Machine-learning estimates, not calculations

Calculations on the Ni interstitial as a nearest neighbour of Si at a site normally held by Al in zinc-blende AlAs (F-43m) with ML-HSE06 yield a binding energy for all-neutral constituents of 0.13 eV. Calculations on iron replacing a silicon atom paired with phosphorus replacing a silicon atom in α-quartz SiO2 (P3221) with surrogate HSE06 yield a binding energy (positive if they attract) (Fe_Si(-1) + P_Si(+1) → Fe_Si–P_Si(0)) of 1.34 eV.